# Predictions of a model fitted to DFT (not calculations)

## Fr2Tl3Br5 in Cmm2
ML-HSE06 results
predicted VBM–CBM gap: 3.36 eV

## GaN–a-Hf0.8Ca0.2O1.8 interface
ML-r2SCAN with hybrid band edges results
remark: a learned potential made the glass; this method failed a lab check
conduction-band edge of Hf0.8Ca0.2O1.8 above that of GaN: 1.95 eV

## KVO3·H2O in Pna21, (210) surface
ML-r²SCAN results
E_vac − E_VBM: 6.69 eV

## Al6TlGe2Pd3W4 in P1
ML-r²SCAN results
formation energy from the elements: -0.24 eV per atom

## amorphous Al47Si35Y10Ti8 oxide
ML-r²SCAN results
remark: a learned potential made the glass
predicted band gap including tail states: 3.35 eV

## (100) Hg23PtSe24 surface in Cm
ML-r²SCAN results
surface energy per unit area: 0.19 J/m²

## cubic AlP (111)A/tetragonal BiOF (001)
ML-r2SCAN+rVV10 results
remark: this method failed a lab check
work of interfacial separation: 1.26 J/m²

## (010) CaHg2O3 surface in C2, from the bulk band edges
ML-HSE06 results
E_vac − E_VBM: 6.39 eV